Machine-learning estimates, not calculations

Q: What does ML-estimated r²SCAN+rVV10 give for a BaSnO3(110) [Pm-3m]/NaCl(110) [Fm-3m] junction?
A: The ideal work of separation is 0.98 J/m2.

Q: What does ML-estimated r²SCAN+rVV10 give for the Sc-terminated ScB2(0001) (aluminium diboride structure)–Pt(111) interface (remark: this method has passed no lab check, and failed one on pairs that react)?
A: The ideal work of separation is 5.51 J/m2.

Task: estimate the ML-estimated r²SCAN+rVV10 result for Fd-3m HfMo2(111) on Cmcm TlI(010) (remark: this method failed a lab check: work of separation).
Answer: ideal work of separation 1.42 J/m2

Task: estimate the ML-estimated r²SCAN+rVV10 result for a BaMg2Sb2(10-11) [P-3m1]/LuVO4(100) [I4_1/amd] junction.
Answer: ideal work of separation 0.59 J/m2

Q: What does ML-estimated r²SCAN+rVV10 give for a V3Sb(100) [Pm-3n]/TiN(100) [Fm-3m] junction?
A: The ideal work of separation is 2.6 J/m2.

Task: estimate the ML-estimated r²SCAN+rVV10 result for P-3m1 BaMg2Bi2(10-11) on Pna21 ZnCl2(100).
Answer: ideal work of separation 0.81 J/m2

Q: What does ML-estimated r²SCAN+rVV10 give for Fm-3m Cu(110) on F-43m GaP(110) (remark: this method failed a lab check: work of separation)?
A: The ideal work of separation is 1.86 J/m2.

Q: What does ML-estimated r²SCAN+rVV10 give for a WC(10-11) [P-6m2]/SnSe2(0001) [P-3m1] junction (remark: this method failed a lab check: work of separation)?
A: The ideal work of separation is 2.49 J/m2.

Task: estimate the ML-estimated r²SCAN+rVV10 result for a HoTl(100) [Pm-3m]/Co2FeAl(100) [Fm-3m] junction.
Answer: ideal work of separation 3.8 J/m2

Task: estimate the ML-estimated r²SCAN+rVV10 result for a Pt3Si(10-1) [C2/m]/TmMg(100) [Pm-3m] junction.
Answer: ideal work of separation 4.37 J/m2

Task: estimate the ML-estimated r²SCAN+rVV10 result for P-3m1 Sc2C(0001) on P-3m1 Ba5Ta4O15(0001) (remark: this method failed a lab check: work of separation).
Answer: ideal work of separation 1.45 J/m2

Task: estimate the ML-estimated r²SCAN+rVV10 result for a CuAlS2(101) [I-42d]/Be2C(111) [Fm-3m] junction.
Answer: ideal work of separation 0.75 J/m2

Q: What does ML-estimated r²SCAN+rVV10 give for a Ni3Si(110) [Pm-3m]/GaF3(10-14) [R-3c] junction (remark: this method failed a lab check: work of separation)?
A: The ideal work of separation is 1.32 J/m2.

Q: What does ML-estimated r²SCAN+rVV10 give for a GeTe(110) [Fm-3m]/ThCl4(001) [I4_1/amd] junction?
A: The ideal work of separation is 0.24 J/m2.

Task: estimate the ML-estimated r²SCAN+rVV10 result for a LaYO3(001) [Pnma]/Cu3TaTe4(110) [P-43m] junction.
Answer: ideal work of separation 0.8 J/m2

Q: What does ML-estimated r²SCAN+rVV10 give for a CaB2O4(001) [Pbcn]/InS(010) [Pnnm] junction?
A: The ideal work of separation is 0.54 J/m2.